Rough figures, taken from calculations and perturbed at random.

In this work, the E<sub>b</sub>(sol–vac) (attraction positive) for Cu migration by the vacancy mechanism in Rh (Fm-3m, fcc, on Rh's site, paired with a vacancy of Rh) at the approximate DFT-r2SCAN level is 0.0 eV.
Evaluating the E<sub>b</sub>(sol–vac) (attraction positive) for Ge migration by the vacancy mechanism in W (Im-3m, bcc, on W's site, paired with a vacancy of W) with approximate DFT-r2SCAN gives about 0.65 eV.
Next is diffusion of ruthenium-site copper via ruthenium vacancies in hcp elemental ruthenium, where approximate DFT-r2SCAN puts the E<sub>b</sub>(sol–vac) (attraction positive) at about 0.24 eV.
Applied to diffusion of gold-site gallium via gold vacancies in fcc gold, approximate DFT-r2SCAN gives the E<sub>b</sub>(sol–vac) (attraction positive) as about 0.1 eV.
